However they are worded, all statements below give machine-learned estimates of the named method's results, not calculations or measurements. Some random noise has been added.

What does estimated HSE06 give for the stepwise interstitial binding energy of the defect in silicon-I made by adding an extra Cl atom between lattice sites to a cluster of four S substituted next to a vacancy (remark: all defects neutral)? about 1.94 eV.
In the estimated HSE06 description of a complex of the manganese interstitial and chromium substituting for silicon in zincblende SiGe (ordered mixed crystal), the complex binding energy (neutral pair from neutral constituents, energy released on pairing) is 2.38 eV.
Note on palladium on a lattice site complexed with arsenic on a lattice site in diamond cubic Si (Fd-3m): E_bind (isolated defects minus complex) for neutral pair from neutral constituents with estimated HSE06 is 1.82 eV.
For a nearest-neighbor Cᵢ–Mg_Ge pair in zincblende SiGe (F4̄3m, #216, an ordered alloy), estimated HSE06 gives the complex binding energy for neutral defects (positive = bound) as about 2.6 eV.
For Nb_Ge-Al_Si in zinc blende SiGe (F-43m, an ordered alloy), estimated HSE06 gives the binding energy (positive if they attract) (between neutral defects) as 0.9 eV.
